These calculated values have been blurred a little, so none is exact

wurtzite AlN in P63mc, Y on Al's site next to a vacancy of Al by approximate HSE06 (remark: Y_Al–v_Al(+1) can rearrange into a lower defect; Y_Al–v_Al can rearrange into a lower defect; the host may rearrange around Y_Al–v_Al(+1)) => location of ε(+1/0) above the valence band edge 1.27 eV